Estimates, from a fitted model

# ML-estimated static dielectric constant; ML-estimated electronic permittivity; ML-estimated highest zone-center phonon frequency [cm⁻¹]; ML-estimated shear modulus [gigapascals]
HoS$_{6}$TaTi, 42.5 10.9 403 29.3
NI3 [P63], 6.4 6.9 788 5.1
CaGe$_{3}$O$_{9}$Pb, 11.4 3.42 868 38.8
CeK$_{3}$O$_{3}$, 11.8 3.02 457 18.4
CsV4O10 [C2/m], 16.6 4.57 1061 27.8
As12WO33, 10.1 3.36 1067 46.9
Ge$_{3}$S$_{9}$TiTl$_{2}$ [P6$_{3}$/m], 21.3 6.6 485 17.0
HoO$_{3}$Sm, 21.6 4.09 616 75
O20SiTm12, 13.3 3.50 807 71
H$_{18}$NdO$_{9}$P$_{3}$, 5.7 2.56 3155 11.1
Ba$_{2}$YbTa$_{0.08}$Nb$_{0.92}$Ce$_{0.018}$O$_{6.036}$, 34.3 4.28 762 72
Cu$_{2}$In$_{2}$O$_{13}$Si$_{4}$, 7.1 3.00 1082 57
Ca$_{2}$EuNbO$_{6}$, 27.4 4.24 757 69
Al$_{5}$Li$_{3}$O$_{9}$, 8.7 2.73 822 85
Mg$_{0.8}$Cd$_{0.2}$P$_{2}$ [P2$_{1}$/c], 10.1 7.5 472 28.0
Ge$_{2}$Lu$_{2}$Nd$_{4}$O$_{13}$, 16.2 3.96 750 68
AgAs$_{3}$H$_{2}$Ni$_{3}$O$_{12}$, 8.3 3.37 1574 41.0
O$_{7}$Pb$_{2}$Tb$_{2}$ [Fd$\bar{3}$m], 23.7 5.00 666 74
Hf$_{0.77}$Y$_{0.23}$O$_{1.943}$ [Fm$\bar{3}$m], 22.7 4.31 784 97
MgHfNb2O8, 21.9 4.54 867 72
zinc metagermanate, 13.2 3.76 715 64
PbGe$_{0.4}$Hf$_{0.6}$O$_{3}$, 99 5.1 813 44.2
Ba$_{5}$Co$_{4}$O$_{21}$Sm$_{8}$, 21.6 4.29 682 60
strontium nitride [Ia$\bar{3}$], 15.4 5.7 427 26.7
Cs$_{3}$Fe$_{4}$O$_{27}$Sm$_{3}$V$_{6}$, 13.8 4.14 931 36.1
Co$_{2}$O$_{6}$ScTa, 19.2 4.52 770 79
FeGeNaO$_{4}$, 9.3 3.29 859 33.8
MoO$_{12}$Si$_{3}$Y$_{2}$, 11.1 3.54 1053 63
SmGaO3, 19.6 4.16 684 92
Al$_{1.4}$Ga$_{0.6}$O$_{3}$ [R$\bar{3}$c], 11.3 3.24 780 140
CuGd$_{2}$O$_{12}$S$_{4}$, 7.6 3.07 1174 24.7
IMn, 8.8 5.6 210 11.1